Estimated by a model fitted to DFT

Q: What does ML-predicted r2SCAN+rVV10 give for cubic NaBr(100)/tetragonal SnO(001)?
A: The ideal work of separation is 0.2 J/m^2.

Task: estimate the ML-predicted r2SCAN+rVV10 result for tetragonal Fe2B(101)/hexagonal FeSn(20-21).
Answer: ideal work of separation 3.01 J/m^2